Surrogate-model predictions (not calculations).

When PdAu₂Sb₆ (space group P3̄1m, no. 162) is calculated with ML-r2SCAN+rVV10, the binding energy per atom relative to free atoms (SOC included) is 3.30 eV per atom. When YZrSn (space group P4/nmm, no. 129) is calculated with ML-r²SCAN, the binding energy per atom relative to free atoms (SOC included) is 4.92 eV per atom. We ran ML-r2SCAN+rVV10 on Cs₃Cu₃CaCl₈ (space group R3̄m, no. 166) and found that its binding energy per atom relative to free atoms (SOC included) is 3.55 eV per atom. When Fe9Ni2Ga (space group P-3m1) is calculated with ML-r²SCAN, the binding energy per atom relative to free atoms (SOC included) is 4.50 eV per atom. We ran ML-r²SCAN on Sr4PdPt2 (space group Cm) and found that its binding energy per atom relative to free atoms (SOC included) is 3.74 eV per atom. When TiVIr₂ (space group I4̄3d, no. 220) is calculated with ML-r²SCAN, the binding energy per atom relative to free atoms (SOC included) is 6.29 eV per atom. We ran ML-r²SCAN on Ba₂SnAu (space group P2₁/m, no. 11) and found that its binding energy per atom relative to free atoms (SOC included) is 3.44 eV per atom. We ran ML-r²SCAN on CaMgGeIn (space group Cmc2₁, no. 36) and found that its binding energy per atom relative to free atoms (SOC included) is 2.94 eV per atom. We ran ML-r²SCAN on NbRuMgAl (space group Pmm2, no. 25) and found that its binding energy per atom relative to free atoms (SOC included) is 4.76 eV per atom. When Au(XeF2)2(PF6) (space group I4/mcm) is calculated with ML-r2SCAN+rVV10, the binding energy per atom relative to free atoms (SOC included) is 2.97 eV per atom. We ran ML-r²SCAN on SrIr₄In₂Si₄ (space group I4̄2m, no. 121) and found that its binding energy per atom relative to free atoms (SOC included) is 5.30 eV per atom. When V₂Au₃Al (space group P2/m, no. 10) is calculated with ML-r²SCAN, the binding energy per atom relative to free atoms (SOC included) is 4.22 eV per atom.